Calculated results with some random noise added

approximate HSE06 hybrid DFT gives the Si-Zr pair (Si_Al–Zr_Al) in wurtzite aluminum nitride a binding energy (positive if they attract) (between neutral defects) of 0.54 eV.